Properties predicted by machine learning for materials that may not exist (not calculations):

formula; theory; Schottky barrier Φn [eV]
Ag(111) in contact with M′-fergusonite-type YTaO4(010); ML-r2SCAN+rVV10 with HSE06 band edges; 1.2